# Surrogate-model predictions for materials that may not exist

crystal	symmetry	system	method	remark	result
Zr4N3	C2/m	Va_N (q = 0), under nitrogen-rich conditions	ML-r2SCAN	-	defect formation energy 3.86 eV
ZnF2 (100) (rutile type)–Re (0001) interface	-	-	ML-r2SCAN+rVV10 with HSE06 band edges	-	electron barrier 1.96 eV
LaPrGa2Si2P12	P1	Mg_Si, under the most favorable growth conditions for the defect	ML-r2SCAN with HSE06 band edges	further charges may be stable	formation energy with Fermi level in mid gap 1.65 eV
amorphous Ge24S23Te30Se23	-	-	ML-r2SCAN+rVV10	a learned potential made the glass	density 4.26 g/cm³
amorphous Si88B12 oxynitride with 43% N	-	-	ML-r2SCAN with HSE06's shift	a learned potential made the glass; this method failed a lab check	predicted Tauc gap 5.19 eV
CaSi in contact with HfO2	-	-	ML-r2SCAN	a learned potential made the glass	unrelaxed work of separation 2.52 J/m²
Ga2Se3	Cc	Pd on Ga's site	an ML model of the study of a defect (r2SCAN, against HSE06's band edges, with one trapped carrier's self-interaction removed)	further charges may be stable	defect's formation energy in mid-gap, under the growth that favours it 1.19 eV
GaAs/GaPSb (Sb content 31.25%), coherently strained to (110)-oriented Si0.75Ge0.25	-	-	ML-HSE06 + SOC	this method failed a lab check	hole barrier from the first layer into the second -0.18 eV
CaLa4CeP6O24(0 1 1) surface	P-1	-	an ML model of the study of adsorption in HSE06 (starting from r2SCAN's structures)	-	adsorption energy of H by HSE06 -1.23 eV
MoVAlN	P-3m1	-	ML-r2SCAN	-	resistivity at 300 K 31.3 μΩ cm
a-Zn–Zr–Se (36 at.% Zn, 8 at.% Zr and 56 at.% Se)	-	-	ML-r2SCAN with HSE06's shift	a learned potential made the glass; this method failed a lab check	predicted Tauc gap 2.08 eV
ML MoS2 channel with a Zr0.8Hf0.2O1.22N0.52 dielectric	-	-	ML-r2SCAN with hybrid band edges	a learned potential made the glass; this method failed a lab check	electron barrier 1.51 eV